Cu₂As/β-Ga₂O₃(010) metal-semiconductor junction / ML-r2SCAN with HSE06 band edges (remark: this method failed a lab check) / hole barrier 3.13 eV
PdGe/N-terminated diamond(111) metal-semiconductor junction / ML-r2SCAN with HSE06 band edges (remark: this method failed a lab check) / hole barrier 4.18 eV
ScIr2 on In2AsP(110) / ML-r2SCAN with HSE06 band edges (remark: this method failed a lab check) / hole barrier 0.91 eV
TiCr2 on diamond(110) / ML-r2SCAN with HSE06 band edges (remark: this method failed a lab check) / hole barrier 1.11 eV